* Cu4ZnGe (F-43m): ML-r2SCAN, quasi-harmonic to first order r2SCAN-calculated average linear thermal expansivity at T = 300 K 21.1 ppm/K
* SiTeO₅ (P2₁2₁2₁): ML-r2SCAN, quasi-harmonic to first order r2SCAN-calculated average linear thermal expansivity at T = 300 K 4.9 ppm/K
* Be₄Al₂O₇ (C222₁): ML-r2SCAN, quasi-harmonic to first order r2SCAN-calculated average linear thermal expansivity at T = 300 K 4.4 ppm/K
* YCu2Al (C2/m): ML-r2SCAN, quasi-harmonic to first order r2SCAN-calculated average linear thermal expansivity at T = 300 K 13.4 ppm/K
* CrCo (P4/mmm): ML-r2SCAN, quasi-harmonic to first order r2SCAN-calculated average linear thermal expansivity at T = 300 K 12.8 ppm/K
* LaTi12B6 (R-3m): ML-r²SCAN direction-averaged coefficient of linear thermal expansion (CLTE) at 300 K 6.9 ppm/K
* zinc metavanadate (P2₁/c): ML-r2SCAN, quasi-harmonic to first order r2SCAN-calculated average linear thermal expansivity at T = 300 K 11.4 ppm/K
* Mg₄LiS₄ (I-42m): ML-r²SCAN direction-averaged coefficient of linear thermal expansion (CLTE) at 300 K 12.4 ppm/K
* Sr₆GaSi₂ (Immm): ML-r2SCAN, quasi-harmonic to first order r2SCAN-calculated average linear thermal expansivity at T = 300 K 16.6 ppm/K
* ordered Ba₂Te₀.₅Se₀.₅Pt (P-1): ML-r2SCAN+rVV10 direction-averaged coefficient of linear thermal expansion (CLTE) at 300 K 14.2 ppm/K
* AgTa₄S₈ (P6₃/mmc): ML-r2SCAN, quasi-harmonic to first order r2SCAN-calculated average linear thermal expansivity at T = 300 K 14.2 ppm/K
* HfNb5 (P-3m1): ML-r²SCAN direction-averaged coefficient of linear thermal expansion (CLTE) at 300 K 7.5 ppm/K
* scandium monoboride (Cmcm): ML-r²SCAN direction-averaged coefficient of linear thermal expansion (CLTE) at 300 K 7.9 ppm/K
* MoPt₃O₆ (Immm): ML-r2SCAN, quasi-harmonic to first order r2SCAN-calculated average linear thermal expansivity at T = 300 K 4.5 ppm/K
* bismuth germanate (I-43d): ML-r²SCAN direction-averaged coefficient of linear thermal expansion (CLTE) at 300 K 6.9 ppm/K
* Zn3WO6 (Pbca): ML-r²SCAN direction-averaged coefficient of linear thermal expansion (CLTE) at 300 K 10.0 ppm/K
* W₂CoRe₂ (Immm): ML-r2SCAN, quasi-harmonic to first order r2SCAN-calculated average linear thermal expansivity at T = 300 K 5.3 ppm/K
* FeCoGa (P-3m1): ML-r2SCAN, quasi-harmonic to first order r2SCAN-calculated average linear thermal expansivity at T = 300 K 13.0 ppm/K
* Ti2ReZn (Pmm2): ML-r²SCAN direction-averaged coefficient of linear thermal expansion (CLTE) at 300 K 7.8 ppm/K
* Al₄SiC₄ (P6₃mc): ML-r2SCAN, quasi-harmonic to first order r2SCAN-calculated average linear thermal expansivity at T = 300 K 4.7 ppm/K
* Ba2SrPd9 (R-3m): ML-r2SCAN, quasi-harmonic to first order r2SCAN-calculated average linear thermal expansivity at T = 300 K 13.8 ppm/K
* Mg3Ti2In18 (Fd-3m): ML-r²SCAN direction-averaged coefficient of linear thermal expansion (CLTE) at 300 K 19.8 ppm/K
* TlSi₆ (P-3m1): ML-r2SCAN, quasi-harmonic to first order r2SCAN-calculated average linear thermal expansivity at T = 300 K 8.4 ppm/K
* Tb2FeGa8 (P4/mmm): ML-r²SCAN direction-averaged coefficient of linear thermal expansion (CLTE) at 300 K 15.2 ppm/K